Neural-network predictions for real and hypothetical materials (not calculations):

## AlHTe(20-1) surface [C2/m]
ML-r2SCAN results
ionization potential (IP): 5.6 eV

## Sc2SeS2 [R-3m], temperature: 300
ML-r²SCAN+rVV10 results
average LTC at 300 K excluding isotope scattering, from r2SCAN Boltzmann transport calculations: 9 W/mK

## monolayer MoSSe (S side down) in contact with Cd(0001)
ML-r²SCAN+rVV10 results
unrelaxed W_sep: 0.5 J m-2

## Ta13VB4C12 [P-3m1]
ML-r2SCAN results
electrical resistivity at 300 K: 33 μΩ·cm

## Ti4Mo2C3Sb3 [C2/c]
ML-PBEsol results
bulk modulus B: 167 GPa

## Ti2AlCuPt2O [Cmmm]
ML-r2SCAN results
estimated Eg: 0.0 eV

## Nb7Si7MoPO32 [P2/m]
ML-r2SCAN results
bulk modulus B: 216 GPa

## Ti3Sn7O20 [Cmmm], point defect H_i, in the growth that favours it most
ML-r²SCAN with HSE06 band edges results
remark: further charges may be stable
formation energy (EF = Eg/2): -0.2 eV

## Ca3NpRe3Bi3O21 [R-3]
ML-r2SCAN results
heat of formation: -2.2 eV atom⁻¹

## FeAl2Ge(100) surface [P2_1/m]
ML-r2SCAN results
work function φ: 4.4 eV

## Y2ZrO5 [C2/c]
ML-r2SCAN results
optical dielectric constant calculated with r2SCAN: 4.1

## Ag2AsS2(011) surface [Pc]
ML-r²SCAN+rVV10 results
ionization potential (IP): 5.3 eV

## In(110) contact on BAs(111)A, lattice match 3
ML-r²SCAN+rVV10 with HSE06 band edges results
remark: this method failed a lab check
electron barrier height: 1.4 eV

## La(001) on SiO2(101) (α-cristobalite structure)
ML-r²SCAN+rVV10 results
remark: this method failed a lab check
ideal work of separation: 0.6 J m-2

## largely disordered SrTa on amorphous ZrO2
ML-r2SCAN results
remark: a learned potential made the glass; this method failed a lab check
effective work function (EWF): 3.5 eV

## ThN(111) contact on Ga2S3(010)
ML-r²SCAN+rVV10 with HSE06 band edges results
remark: this method failed a lab check
electron barrier height: 1.1 eV